ML estimates for possibly hypothetical materials (not first-principles results).

With ML-r²SCAN, we obtain for the Pt–Ge exchange defect in hexagonal PtGe (space group #194) (charge: 0) an energy to exchange two nearby atoms of 2.14 eV.

With ML-r²SCAN, we obtain for BaCa2La48Mg9Al3Pd12 (space group P-62m) a formation energy of -0.32 eV per atom.

With ML-r²SCAN, we obtain for hexagonal Na₈AuTl₁₁ (space group #176) a shear modulus of 9.3 GPa.

With ML-r²SCAN, we obtain for the (100) surface of BaMgAlSi2 (space group I-4m2) a work function of 3.45 eV.

Calculations on amorphous silicon yttrium scandium oxide (Si₀.₆₁Y₀.₃₄Sc₀.₀₅O₁.₈₀₅) with an ML model of a learned potential yield a density of 3.34 g/cm³.

Calculations on monoclinic LaTaMn (space group #10) with ML-r²SCAN yield a bulk modulus of 56 GPa.

Calculations on trigonal Fr₂Rb₄At₃I₃ (space group #164) with ML-r²SCAN+rVV10 yield a formation energy of -1.58 eV per atom.

With ML-r²SCAN+rVV10, we obtain for the vanadium ditelluride/monolayer arsenene junction a unrelaxed work of separation of 0.26 J/m².